Approximate values from a learned model for possibly hypothetical materials (not first-principles results):

HfRuSi2O8 in #119
functional: ML-r2SCAN
electron band mass: 6.8 m_0

a-Si–La–O–N (31.3 at.% Si, 4.7 at.% La, 52.5 at.% O and 11.5 at.% N)
functional: an ML model of a learned potential
mass density: 2.99 g cm⁻³

cubic Li2Te (111)/cubic HfO2 (110) interface
functional: ML-r2SCAN+rVV10 with HSE06 band edges
valence band lineup (Li2Te measured from HfO2): 2.30 eV

ZnCd3GaCl11 in #201
functional: ML-r2SCAN+rVV10
mh: 5.9 m_0

Ni (100)/1L WSSe (Se side down) contact
functional: ML-r2SCAN+rVV10
unrelaxed work of adhesion: 1.26 J/m^2

F-43m ZnS(110) on Fm-3m KCl(100)
functional: ML-r2SCAN+rVV10 with HSE06 band edges
valence band lineup (ZnS measured from KCl): 1.72 eV

La2O2Se in P-3m1, Zr on La's site
functional: ML-HSE06
remark: further charges may be stable
acceptor ionization energy (0/−): 3.09 eV

Ca(OH)2 in #62
functional: ML-r2SCAN
total (electronic + ionic) dielectric constant: 8.6